However they are worded, all statements below give machine-learned estimates of the named method's results, not calculations or measurements. Some random noise has been added.

Checked the ML-r2SCAN relaxed separation energy per unit area for the Mo(110)/Hf-ended SrHfO3(101) (orthorhombic perovskite structure) boundary decorated with H at 13.6 atoms per nm² (remark: not checked against measurements) and got 0.18 J/m2.
System: the Rh(001)/Sc2O3(110) (bixbyite structure) stack with B at a dose of 8.8e14 cm^-2 between the layers (remark: not checked against measurements); functional: ML-r2SCAN; relaxed adhesion energy (work per area to split the interface, minimized over which surface keeps the impurity): 1.6 J/m².
Based on ML-HSE06, the neutral complex binding energy for the nearest-neighbour pair of the S interstitial and In on the Zn sublattice in ZnO is estimated at 2.1 eV.
In the case of interstitial Ni and As occupying one O site side by side in Ga2O3, the binding energy (drop in energy from two distant neutral defects to one neutral pair) from ML-HSE06 is 2.8 eV.
Note that the ML-HSE06 total binding energy (fully separated minus clustered, neutral charge states throughout) for the vacancy-dopant cluster PAsV in Si (Fd-3m) is about 3.60 eV.
Entry for the complex formed when the Zn_i defect joins the NV cluster in Si: ML-HSE06 sequential binding energy (energy with which the preformed neutral cluster holds one further neutral interstitial) = about 4.4 eV.
System: the amorphous ScTaO4/Si(001) interface with substitutional Mg on the Si site (remark: an idealized interface; a learned potential made the glass); functional: ML-r2SCAN; dopant segregation energy: about -3.3 eV.
For an extra Ta atom between lattice sites added to a vacancy whose nearest neighbours include four S in silicon, ML-HSE06 gives the attachment energy (one extra neutral interstitial joining a neutral cluster, positive if bound) as about 0.87 eV.
For the defect-pair binding energy (all species neutral, positive for attraction) for an interstitial Mn atom adjacent to the H interstitial in In0.5Ga0.5As, with In and Ga in alternate (001) planes (the real alloy is mostly random), the ML-HSE06 value is 1.8 eV.
